Output of a DFT surrogate for real and hypothetical materials (not first-principles results).

Ca2MgAs2 (Cmc21), Cr replacing Mg (CrMg) by ML-HSE06 (remark: further charges may be stable) -> transition level above valence band (+1/0) 0.26 eV
Zn2SiGeAs4 (I-4) by ML-r²SCAN -> mean lattice thermal conductivity with one isotope of each element at 300 K by the Boltzmann equation in r2SCAN 20.4 W/(m K)
amorphous Mg48V45Al7 oxide by ML-r²SCAN (remark: a learned potential made the glass) -> formation energy -2.73 eV/atom
Cs2Np2O7 (C2/m), (001) surface by ML-r²SCAN -> ionization energy 3.43 eV
interface between TaIr3 and InGaAs2(001) by ML-r2SCAN with HSE06 band edges (remark: this method failed a lab check) -> electron barrier 0.01 eV
Al4Mg (R-3) by ML-r²SCAN -> plasma frequency 9.28 eV
amorphous Sb18Si12Se44Te26 by ML-r2SCAN+rVV10 (remark: a learned potential made the glass) -> Young's modulus 16.2 GPa
Ga(010)/BeAl2O4(101) (olivine type) interface by ML-r2SCAN+rVV10 with HSE06 band edges -> electron barrier 4.23 eV